Machine-learning estimates, not calculations

Within estimated DFT-HSE06, the Zr-C pair (ZrSi–CN) in sinoite (Si₂N₂O) (remark: shallow levels aren't counted) is found to have a transition level ε(2+/+) measured down from the CBM of 6.54 eV.